| crystal | space group | system | theory | remark | result |
|---|---|---|---|---|---|
| Be7ZrSr7K2Ge7O32 | P-1 | - | ML-DFT-r2SCAN | - | mh* 12.3 m0 |
| Ba4B8TeO19 | Cc | - | ML-DFT-r2SCAN | - | predicted band gap Eg 4.31 eV |
| Ni2EuSb2 | I4/mmm | - | ML-DFT-r2SCAN | - | predicted band gap Eg 0.00 eV |
| CrRu3Ge4 | R3 | - | ML-DFT-r2SCAN | - | predicted band gap Eg 0.00 eV |
| RuScBa2O6 | P21/c | - | ML-r2SCAN+U and HSE06 | - | clamped-ion dielectric permittivity ε(∞) 5.40 |
| ScMnLa2Si4 | Amm2 | - | ML-DFT-r2SCAN | - | B0 85 GPa |
| PdAg2As2O7 | C2/c | - | ML-DFT-r2SCAN | - | static εr 8.5 |
| CrRb3I6 | P21/c | - | ML-r2SCAN+U+rVV10 | - | CBM effective mass 6.6 m0 |
| CdHgMg2Se4 | I-42m | - | ML-r2SCAN+rVV10 | - | CBM effective mass 0.155 m0 |
| cubic NaBr(100)/tetragonal BaMoO4(001) interface | - | - | ML-r2SCAN+rVV10 with HSE06 band edges | - | VBO (film relative to the substrate) 1.21 eV |
| Ti4Sc2HfSi5 | I4/mmm | - | ML-DFT-r2SCAN | - | predicted band gap Eg 0.00 eV |
| boron barium yttrium oxynitride glass (B0.51Ba0.4Y0.09O0.61N0.46) | - | - | ML-r2SCAN+rVV10 | a learned potential made the glass | modulus of elasticity in tension 44.6 GPa |
| C12H9MnO3S | P21/m | - | ML-r2SCAN+rVV10 | - | mh* 14.1 m0 |
| Ta2Ba3O8 | R-3m | Ti-on-Ta substitution | ML-DFT-HSE06 | further charges may be stable | (0/+1) thermodynamic transition level above the valence band edge 1.05 eV |
| tetragonal InGaSb2(112) [zincblende (110)]/cubic Ge(110) interface | - | - | ML-r2SCAN+rVV10 with HSE06 band edges | - | VBO (film relative to the substrate) -0.17 eV |
| Cd2CaSe3 | Cmc21 | - | ML-DFT-r2SCAN | - | electronic contribution to the dielectric constant from r2SCAN 5.12 |